Estimates, from a fitted model

Assume the ML-estimated volume per atom of Na2KAs (No. 59) is 27.1 Å³/atom.